Approximate values: calculated results with some random noise added.

Based on approximate PBE0, the triple acceptor level (3-/2-) above E$_{v}$ for a vacancy–vacancy defect pair ($\mathrm{Va_{O}}$–$\mathrm{Va_{O}}$) in ZrSiO$_{4}$ (I4$_{1}$/amd, #141) is estimated at 6.72 eV.
Method: approximate DFT (r2SCAN); property: lowest calculated energy vs. the NN pair (charge -2, separation 3.85 Å); structure: a Zn–C defect pair ($\mathrm{Zn_{Si}}$–$\mathrm{C_{Si}}$) in diamond cubic Si; value: about 0.62 eV.
In the approximate HSE06+SOC description of the In$_{0.5}$Al$_{0.5}$As$_{0.9375}$P$_{0.0625}$/In$_{0.75}$Al$_{0.25}$As$_{0.125}$P$_{0.875}$ heterojunction grown on InP(001), the conduction-band edge of the second layer above that of the first layer is 0.31 eV.
Note on F-43m CuBr (100) on top of Pmc2$_{1}$ InGaN$_{2}$ (100) [wurtzite (11-20)]: conduction-band edge of the film above that of the substrate with approximate r²SCAN+rVV10 with HSE06 band edges is 0.8 eV.
System: diffusion of interstitial Ge in zinc oxide ZnO (P6$_{3}$mc, #186, wurtzite, doubly positive) (remark: In r2SCAN a form with the displaced host atom further from the guest, or the host further rearranged, lies up to 0.3 eV below the lowest compact form); functional: approximate hybrid DFT (HSE06); barrier to migration along the (0 0 1) plane: 0.43 eV.
This section concerns $\mathrm{Va_{Ti}}$-mediated $\mathrm{Ta_{Ti}}$ diffusion in Ti (P6$_{3}$/mmc, #194, hcp), whose formation energy ΔE$_{f}$ per vacancy in approximate DFT (r2SCAN) is about 2.68 eV.
The entry for Zn substituting for Al or Ga at the Al$_{0.5}$Ga$_{0.5}$As/GaAs(001) interface (incorporated dose: 1.56x10^14 at/cm2) records the approximate DFT (r2SCAN) bulk-to-interface segregation energy ΔE$_{seg}$ (GaAs bulk reference) as 0.01 eV.
The short answer is that the approximate DFT (r2SCAN) mean segregation energy ΔE$_{seg}$ per point defect for a Σ = 3 (111) boundary in molybdenum with oxygen occupying interstice 2 (2-fold cell) is -2.1 eV.
For substitutional Mg on the Al, Ga or In site at the In$_{0.5}$Al$_{0.5}$As/In$_{0.5}$Ga$_{0.5}$As(001) heterointerface (incorporated dose: 1.44x10^14 at/cm2), the approximate hybrid DFT (HSE06) energy of the Ga-site substitutional defect in the fourth atomic layer on the In$_{0.5}$Ga$_{0.5}$As side, relative to the primary interface site is about -0.04 eV.
Q: What is the approximate r²SCAN+rVV10 with HSE06 band edges Schottky barrier Φ$_{p}$ for P63/mmc La(0001) on Cc Cu2SiS3(010) (remark: this method failed a lab check: a barrier's change between two metals on one substrate)? A: 1.41 eV.
Result for an Y–Ga defect pair ($\mathrm{Y_{Zr}}$–$\mathrm{Ga_{Zr}}$) in monoclinic ZrO$_{2}$ (P2$_{1}$/c, #14) (remark: the host may rearrange around Ga_Zr–Y_Zr(0); the host may rearrange around Ga_Zr(+1)), approximate PBE0 level, association energy for $\mathrm{Ga_{Zr}}^{+}$ + $\mathrm{Y_{Zr}}^{-}$ -> ($\mathrm{Ga_{Zr}}$-$\mathrm{Y_{Zr}}$)$^{0}$ (positive = bound): about 1.7 eV.
Going by approximate r²SCAN+rVV10, the W$_{sep}$ for Pnma SrRuO$_{3}$ (010) on top of Fm-3m Co$_{2}$FeAl (100) should be 4.32 J m⁻².
If you need the W$_{sep}$ for NiAl (110) on rutile-structured SnO$_{2}$ (100) (remark: the interface didn't stay intact; this method failed its lab check), approximate r²SCAN+rVV10 gives about 1.77 J m⁻².
System: Cu migration by the interstitial mechanism in Al2O3 (R-3c, corundum, charge +2, unpaired electrons: 1); functional: approximate hybrid DFT (HSE06); migration barrier in all three dimensions: about 2.11 eV.
Note on Ta migration by the interstitial mechanism in La2O3 (P-3m1, hexagonal, charge +5): barrier to migration along the (0 0 1) plane with approximate DFT (r2SCAN) is about 1.76 eV.
